# Approximate values from a learned model for real and hypothetical materials

[an ML model of a learned potential] amorphous SiO2–Ta2O5 (91.9 mol% SiO2, 8.1 mol% Ta2O5): density = 2.93 g/cm³